Predictions of a model fitted to DFT (not first-principles results).

ML-r2SCAN meta-GGA predicts that a (010) slab of niobium nitride Nb₆N₅ in #12 has an E_vac − E_F of 3.11 eV.

ML-r2SCAN meta-GGA predicts that the (11-22) surface of MoFe7 in P-6m2 has a surface formation energy of 2.51 J m-2.